Ge3S2TeY6 [C2/m], neutral vacancy on the Te sublattice (V(Te)), tellurium chemical potential at its upper limit / ML-r2SCAN / E_form 4.24 eV
Mn4Te7Y2 [R-3m], neutral vacancy on the Te sublattice (V(Te)), tellurium chemical potential at its upper limit / ML-r2SCAN+rVV10 / E_form 3.21 eV
Ag3PS4 [Pmn21], neutral Ag vacancy, Ag-rich / ML-r2SCAN / E_form 0.64 eV
LiNbO3-type MnO3Ti, neutral vacancy on the O sublattice (V(O)), oxygen chemical potential at its upper limit / ML-r2SCAN / E_form 5.81 eV
Al2Mn3Ni3 [R3m], neutral vacancy on the Ni sublattice (V(Ni)), nickel chemical potential at its upper limit / ML-r2SCAN / E_form 0.90 eV
Al3Gd2Mo2 [C2/m], neutral vacancy on the Al sublattice (V(Al)), aluminum chemical potential at its upper limit / ML-r2SCAN / E_form 2.56 eV
AlPt5Sc [P4/mmm], neutral vacancy on the Sc sublattice (V(Sc)), scandium chemical potential at its upper limit / ML-r2SCAN / E_form 5.63 eV
LaSe2Tl [P6_3/mmc], neutral vacancy on the Tl sublattice (V(Tl)), thallium chemical potential at its upper limit / ML-r2SCAN+rVV10 / E_form 1.36 eV
In4O12Pd3Sr [Im-3], neutral vacancy on the O sublattice (V(O)), oxygen chemical potential at its upper limit / ML-r2SCAN / E_form 2.17 eV
Ca2O5Y2 [P-1], neutral vacancy on the O sublattice (V(O)), oxygen chemical potential at its upper limit / ML-r2SCANh / E_form 6.97 eV
Lu3CuO6 [Ia-3], neutral Cu vacancy, Cu-rich / ML-r2SCAN / E_form 4.50 eV
ErO6Sc3 [Ia-3], neutral vacancy on the Er sublattice (V(Er)), erbium chemical potential at its upper limit / ML-r2SCAN / E_form 14.28 eV
Ce4O10U [I4/m], neutral vacancy on the O sublattice (V(O)), oxygen chemical potential at its upper limit / ML-r2SCAN+U / E_form 3.86 eV
As4BGa3 [P-43m], neutral vacancy on the B sublattice (V(B)), boron chemical potential at its upper limit / ML-r2SCAN / E_form 1.92 eV
As2Te2Zn5 [Cmce], neutral vacancy on the Te sublattice (V(Te)), tellurium chemical potential at its upper limit / ML-r2SCANh / E_form 2.50 eV
FeHfInIr [F-43m], neutral vacancy on the Fe sublattice (V(Fe)), iron chemical potential at its upper limit / ML-r2SCAN / E_form 0.09 eV
O8P2V3 [C2/m], neutral vacancy on the vanadium sublattice (v(V)), vanadium chemical potential at its upper limit / ML-r2SCAN+U / E_form 1.31 eV
Ba2O6OsZr [P4/mmm], neutral vacancy on the O sublattice (V(O)), oxygen chemical potential at its upper limit / ML-PBEsol / E_form 4.69 eV
chalcopyrite BeP2Sn, neutral vacancy on the P sublattice (V(P)), phosphorus chemical potential at its upper limit / ML-r2SCAN / E_form 2.16 eV
Mg3S4Se2Tb2 [I-42d], neutral vacancy on the Tb sublattice (V(Tb)), terbium chemical potential at its upper limit / ML-r2SCAN+rVV10 / E_form 8.53 eV
Rb2AgTaSe4 [Fddd], neutral Ag vacancy, Ag-rich / ML-r2SCAN+rVV10 / E_form 1.42 eV
Pr4S12Si3 [R3c], neutral vacancy on the Pr sublattice (V(Pr)), praseodymium chemical potential at its upper limit / ML-r2SCAN+rVV10 / E_form 8.74 eV
SrY6HfN8 [Fm-3m], neutral N vacancy, N-rich / ML-r2SCAN / E_form 2.64 eV
AuInSe2 [Cc], neutral vacancy on the Au sublattice (V(Au)), gold chemical potential at its upper limit / ML-r2SCAN / E_form 0.93 eV
BaLuNaSe3 [Cmcm], neutral vacancy on the Se sublattice (V(Se)), selenium chemical potential at its upper limit / ML-HSE06 / E_form 4.53 eV
Ag2CdSe4Si [I-42m], neutral vacancy on the Ag sublattice (V(Ag)), silver chemical potential at its upper limit / ML-r2SCAN+rVV10 / E_form 0.28 eV
TmAg7Te11Pb4 [Imm2], neutral Te vacancy, Te-rich / ML-r2SCAN / E_form 0.45 eV
Ag7Co8O24 [Pm], neutral vacancy on the O sublattice (V(O)), oxygen chemical potential at its upper limit / ML-r2SCAN / E_form 0.18 eV
AgHgKSe4Si [Pc], neutral vacancy on the Se sublattice (V(Se)), selenium chemical potential at its upper limit / ML-r2SCAN+rVV10 / E_form 1.59 eV
As7Ga8N [F-43m], neutral vacancy on the Ga sublattice (V(Ga)), gallium chemical potential at its upper limit / ML-r2SCAN / E_form 2.66 eV
Au2MnSn [Fm-3m], neutral vacancy on the Au sublattice (V(Au)), gold chemical potential at its upper limit / ML-r2SCAN / E_form 0.15 eV
Hg2As2S5 [P21/c], neutral S vacancy, S-rich / ML-r2SCAN+rVV10 / E_form 0.97 eV